Calculated results with some random noise added

## monoclinic ZrO2 (P21/c), interstitial F adjacent to Si on the Zr sublattice
approximate HSE06 results
remark: Si_Zr–F_i(+1) can rearrange into a lower defect; Si_Zr–F_i can rearrange into a lower defect; the host may rearrange around Si_Zr–F_i(+1); the host may rearrange around Si_Zr–F_i(+2)
position of the +2/+1 level above the VBM: 0.61 eV

## wurtzite AlN, Ca_Al substitution next to S in place of one N atom
approximate HSE06 results
location of ε(+2/+1) above the valence band edge: 0.41 eV

## wurtzite GaN, Mn on Ga's site next to interstitial N
approximate HSE06 results
transition level above valence band (+1/0): 1.28 eV

## bixbyite Y2O3, Si on Y's site
approximate HSE06 results
remark: some electrons of Si_Y(-2) may be the host's own
energy of the -1/-2 transition above the valence band top: 5.19 eV

## 4H-silicon carbide, vanadium on the silicon site complexed with a silicon-site vacancy
approximate hybrid DFT (HSE06) results
remark: vanadium_Si–v_Si(+1) can rearrange into a lower defect; vanadium_Si–v_Si(0) can rearrange into a lower defect; vanadium_Si–v_Si can rearrange into a lower defect
transition level ε(+/0) measured from the VBM: 0.15 eV